# Predictions of a model fitted to DFT

SrAs2P2PbO8 (C2/m); ML-r²SCAN and r²SCAN+rVV10; ionic part of the relative permittivity: 8.9
CuOsF6 (P-1); ML-r²SCAN and HSE06; ionic part of the relative permittivity: 2.45
tetragonal RbCrO2 (P4/nmm); ML-r²SCAN+U and HSE06; ionic part of the relative permittivity: 4.8
tetragonal Cs2RbIrO4 (I-4m2); ML-r²SCAN and HSE06; ionic part of the relative permittivity: 6.2
tetragonal Cs2Ti4Ni3P8O32 (P-4b2); ML-r²SCAN+U and HSE06; ionic part of the relative permittivity: 6.2
orthorhombic Ba5As4 (Cmce); ML-r²SCAN and r²SCAN+rVV10; ionic part of the relative permittivity: 11.7
hexagonal Dy3BeCrS7 (P6_3); ML-r²SCAN and HSE06; ionic part of the relative permittivity: 8.7
monoclinic Fe5O6F4 (Pm); ML-PBEsol+U; ionic part of the relative permittivity: 13.9
SrNb2F12 (P-1); ML-r²SCAN and r²SCAN+rVV10; ionic part of the relative permittivity: 5.1
tetragonal Li2PtH4 (I4/mmm); ML-r2SCAN; ionic part of the relative permittivity: 6.4
rhombohedral Rb2Sn2S3 (R-3m); ML-r2SCAN; ionic part of the relative permittivity: 9.1
cubic Rb6SnWS8 (F-43m); ML-r2SCAN; ionic part of the relative permittivity: 2.81